A fitted model's guesses for materials that may not exist (not first-principles results).

When Cu5NaAs2S8 (#6) is calculated with ML-r2SCAN meta-GGA, the hole effective mass is 0.90 m₀.
When Li2Si7Ge7 (P1) is calculated with ML-r2SCAN, without spin-orbit coupling, averaged at 300 K, over all directions, the mean hole effective mass m_h* is 0.36 m₀.